Q: What does ML-r2SCAN+rVV10 with HSE06 band edges give for the tetragonal HfSiS(001)/monoclinic Y2SiO5(10-1) interface (remark: this method failed a lab check)?
A: The ΦBn is 2.73 eV.

Task: estimate the ML-GGA-PBEsol result for the (110) surface of La5CTe4 (I4).
Answer: WF 2.84 eV

Q: What does ML-DD-RSH-CAM with spin-orbit coupling give for RbTiO3 (I-42d)?
A: The estimated bandgap is 7.21 eV.

Q: What does ML-r2SCAN+U give for CeMo3Cr4O12 (Im-3)?
A: The mh* is 7.3 m0.

Q: What does ML-r²SCAN give for C12H14O6 (P2_1/c)?
A: The bulk elastic modulus is 14.0 GPa.

Task: estimate the ML-r2SCAN+rVV10 result for a-W–C–N–H (20 at.% W, 8 at.% C, 15 at.% N and 57 at.% H, ρ = 2.599 g/cm³) (remark: a learned potential made the glass).
Answer: modulus of elasticity in tension 284 GPa

Q: What does ML-r2SCAN+rVV10 with HSE06 band edges give for BP(110) with a Rh(001) overlayer?
A: The ΦBn is 1.52 eV.

Task: estimate the ML-r2SCAN+rVV10 result for orthorhombic SrBi2Ta2O9(100) covered by cubic ScPt3(100) (remark: this method failed a lab check).
Answer: ideal work of separation (W_sep) 2.62 J m-2

Q: What does ML-r2SCAN+rVV10 give for BL Au2Te3O10 (remark: this method failed a lab check)?
A: The work of adhesion (Wad) is 0.583 J m-2.

Q: What does ML-r²SCAN give for the (0001) surface of TiTa3Fe6 (P6322)?
A: The r2SCAN-calculated adsorption energy E_ads for H2O is -0.98 eV.

Task: estimate the ML-r²SCAN result for a HfPd3/SiGe(110) Schottky junction.
Answer: γ_int 0.94 J m-2

Q: What does ML-r2SCAN with HSE06 band edges give for Hf on Tb's site in TbPO4 (I41/amd) (remark: further charges may be stable; 4f levels left out)?
A: The acceptor ionization energy (0/-1) is 7.60 eV.